Surrogate-model predictions

At the estimated r2SCAN+rVV10 level, HfO<sub>2</sub>(001) (baddeleyite type) covered by Sb(0001) (remark: this method failed a lab check: a work of adhesion's change between two substrates) shows a work of separation of 0.45 J/m^2.